Estimates from a network trained on simulations for possibly hypothetical materials

| formula | space group | case | functional | result |
|---|---|---|---|---|
| ScTi8Ga7Fe2Co7(011) slab | F222 | - | an ML model of the study of adsorption in HSE06 (starting from r2SCAN's structures) | adsorption energy of OH by HSE06 -1.86 eV |
| ZrCuH(001) slab | P4/nmm | - | ML-RPBE | adsorption energy of H by RPBE -0.63 eV |
| Zn2ThGeN4(130) slab | Pmn2_1 | - | an ML model of the study of adsorption in HSE06 (starting from r2SCAN+rVV10's structures) | adsorption energy of S by HSE06 -0.79 eV |
| Fe4CoSi(0001) slab | P3m1 | - | ML-RPBE | adsorption energy of OH by RPBE -0.43 eV |
| RuIrTe6(1-10) slab | P-1 | - | ML-RPBE | adsorption energy of HCOO by RPBE -0.40 eV |
| Hf4Mo3Mn5 | P-6m2 | (10-12) surface | ML-r2SCAN | adsorption energy of N by r2SCAN -2.83 eV |
| TaC(100) slab | Fm-3m | - | an ML model of the study of adsorption in HSE06+D4 (starting from r2SCAN's structures) | adsorption energy of NH3 by HSE06+D4 -0.95 eV |
| HfVCN(10-14) slab | R3m | - | an ML model of the study of adsorption in HSE06+D4 (starting from r2SCAN's structures) | adsorption energy of H by HSE06+D4 -0.40 eV |
| Mg5Zn6Cd9 | Pmmm | (100) surface | ML-RPBE | adsorption energy of H by RPBE 0.27 eV |
| Zr12Au4C9Se6 | C2/m | (111) surface | ML-RPBE | adsorption energy of N by RPBE -0.12 eV |
| TiHfC2 | R-3m | (10-14) surface | ML-RPBE | adsorption energy of CO by RPBE -1.09 eV |
| MoGe2(001) slab | I4/mmm | - | ML-BEEF-vdW, on RPBE's structures | adsorption energy of CO by BEEF-vdW -0.79 eV |